Estimates from a network trained on simulations for possibly hypothetical materials (not calculations):

Compound; Space group; System; Method; Result
BiCu6Se6; Pnma; (001) surface; ML-RPBE; RPBE-calculated adsorption energy E_ads for CO -0.36 eV
Co6CuSn; P4/mmm; (112) surface; an ML model of the study of adsorption in HSE06 (starting from r2SCAN's structures); HSE06 adsorption energy of H -0.69 eV
orthorhombic Mg5Pd6Al(116) surface; Immm; -; an ML model of the study of adsorption in HSE06+D4 (starting from r2SCAN's structures); E_ads(O) from HSE06+D4 -0.53 eV
Ag4Si13; C2/m; (11-1) surface; ML-RPBE; Ead of N using RPBE -0.30 eV
rhombohedral RuCu2(01-18) surface; R-3m; -; an ML model of the study of adsorption in HSE06+D4 (starting from r2SCAN's structures); E_ads(H) from HSE06+D4 -0.74 eV
tetragonal W4C3(100) surface; I4/mmm; -; ML-RPBE; Ead of H using RPBE -0.40 eV
Cu3Si2; R-3m; (01-15) surface; ML-RPBE; RPBE-calculated adsorption energy E_ads for OOH 3.21 eV
tetragonal HfSiPd2(110) surface; I4mm; -; ML-r2SCAN; energy of hydrogen adsorption with the regularized-restored SCAN (r²SCAN) functional -0.61 eV
PdAl; Pm-3m; (110) surface; an ML model of the study of adsorption in HSE06+D4 (starting from r2SCAN's structures); E_ads(H) from HSE06+D4 -0.33 eV
O; Fmmm; (131) surface; ML-r2SCAN; energy of oxygen adsorption with the regularized-restored SCAN (r²SCAN) functional 2.02 eV
Ni2Se; Immm; (110) surface; an ML model of the study of adsorption in HSE06 (starting from r2SCAN's structures); ΔE_ads(CO) at the HSE06 level -1.33 eV
tetragonal Pd6InV(101) surface; P4/mmm; -; an ML model of the study of adsorption in HSE06+D4 (starting from r2SCAN's structures); E_ads(S) from HSE06+D4 -2.28 eV
orthorhombic BaPd5Ga2(013) surface; Immm; -; ML-r2SCAN; r2SCAN Ead(NH3) -0.83 eV
Tc3Cu; P63/mmc; (10-10) surface; ML-RPBE; Ead of H using RPBE -0.47 eV
YRhSn2; Cmcm; (111) surface; ML-r2SCAN; r2SCAN Ead(CO) -1.45 eV
monoclinic Ag4Al3Si(100) surface; P21; -; ML-r2SCAN; energy of hydrogen adsorption with the regularized-restored SCAN (r²SCAN) functional -0.04 eV
monoclinic CsLaPdO3(001) surface; C2/m; -; an ML model of the study of adsorption in HSE06 (starting from r2SCAN's structures); ΔE_ads(CO) at the HSE06 level -0.36 eV
orthorhombic ScZrZn2(011) surface; Cmcm; -; ML-RPBE; Ead of S using RPBE -3.11 eV
Hf2CuSi2; P4/mbm; (211) surface; an ML model of the study of adsorption in HSE06 (starting from r2SCAN's structures); ΔE_ads(CO) at the HSE06 level -1.93 eV
monoclinic Ca5Rh2(100) surface; C2/c; -; ML-r2SCAN; energy of oxygen adsorption with the regularized-restored SCAN (r²SCAN) functional -2.36 eV
cubic Sr2BiNbO6(100) surface; Pn-3; -; an ML model of the study of adsorption in HSE06 (starting from r2SCAN's structures); ΔE_ads(OH) at the HSE06 level 1.00 eV
tetragonal RhPt3Hg5(112) surface; I4mm; -; ML-RPBE; RPBE-calculated adsorption energy E_ads for CH3 0.87 eV
ZnCoMn2O4; I-42m; (100) surface; ML-RPBE; RPBE-calculated adsorption energy E_ads for OH -0.20 eV
monoclinic Fe7Al3(510) surface; C2/m; -; ML-r2SCAN; energy of hydrogen adsorption with the regularized-restored SCAN (r²SCAN) functional -0.86 eV
tetragonal BaCaNb4O12(102) surface; P4/mmm; -; an ML model of the study of adsorption in HSE06+D4 (starting from r2SCAN's structures); E_ads(F) from HSE06+D4 0.72 eV
orthorhombic NiP(111) surface; Cmcm; -; ML-r2SCAN; energy of oxygen adsorption with the regularized-restored SCAN (r²SCAN) functional 0.15 eV
hexagonal HoAgGe(11-21) surface; P-62m; -; ML-RPBE; Ead of S using RPBE -2.20 eV
hexagonal Pd6PtSi2(11-20) surface; P-6; -; an ML model of the study of adsorption in HSE06 (starting from r2SCAN's structures); HSE06 adsorption energy of S -1.38 eV
Rh2IrAl2; I4mm; (116) surface; an ML model of the study of adsorption in HSE06 (starting from r2SCAN's structures); ΔE_ads(HCOO) at the HSE06 level -1.87 eV
cubic CuCo3Ga4(110) surface; Im-3m; -; ML-r2SCAN; energy of oxygen adsorption with the regularized-restored SCAN (r²SCAN) functional 0.16 eV
tetragonal SrGa6(211) surface; P4/mmm; -; an ML model of the study of adsorption in HSE06+D4 (starting from r2SCAN's structures); E_ads(S) from HSE06+D4 -1.56 eV
trigonal ScGa8P3Ir2Rh2(11-21) surface; P3m1; -; ML-r2SCAN; r2SCAN Ead(NH3) -1.23 eV